Surrogate-model predictions for known or invented materials

With ML-DFT (r2SCAN), we obtain for the (20-1) surface plane of monoclinic O7Ta8Zr3 (space group C2/m) a work function of 3.66 eV.

With ML-DFT (r2SCAN), we obtain for tetragonal CuF9In3Sn (space group P4/mmm) a plasma frequency ω_p of 1.70 eV.

Calculations on tetragonal Ca6O8U (space group P41) with ML-r2SCAN+U yield a hole mass of 30.1 m_e.

With ML-DFT (r2SCAN), we obtain for amorphous La53Si39Ta8 oxide (remark: a learned potential made the glass) an estimated bandgap energy with band tails included of 4.39 eV.